Approximate values: calculated results with some random noise added.

The approximate hybrid DFT (HSE06) number for the pairing energy (> 0 is attractive) for neutral defects of the Zn-Cu pair (Zn(Al)–Cu(i)) in alpha-Al2O3 (remark: Zn_Al–Cu_i can rearrange into a lower defect) is about 6.84 eV.
According to approximate hybrid DFT (HSE06), the pairing energy (> 0 is attractive) for neutral defects for the Hf-Na pair (Hf(Si)–Na(i)) in alpha-quartz SiO2 (P3221) equals about 0.51 eV.
Entry for the S-Sn pair (S(O)–Sn(Si)) in quartz (SiO2) (P3221): approximate hybrid DFT (HSE06) pairing energy (> 0 is attractive) for neutral defects = about 1.55 eV.
The pairing energy (> 0 is attractive) for neutral defects obtained with approximate hybrid DFT (HSE06) for C on O's site next to Mg on Si's site in alpha-quartz SiO2 (P3221) (remark: the host may rearrange around Mg_Si(0)) is 4.92 eV.
Estimated pairing energy (> 0 is attractive) for neutral defects for the P-Si pair (P(Ge)–Si(Ge)) in hexagonal GeO2 (approximate hybrid DFT (HSE06)): about -0.25 eV.
Approximate hybrid DFT (HSE06) predicts the pairing energy (> 0 is attractive) for neutral defects for the Ti-H pair (Ti(Mg)–H(i)) in periclase (MgO) to be about 2.3 eV.
The pairing energy (> 0 is attractive) for neutral defects that approximate hybrid DFT (HSE06) assigns to the B-vacancy pair (B(N)–Vac(N)) in hexagonal BN is 1.8 eV.
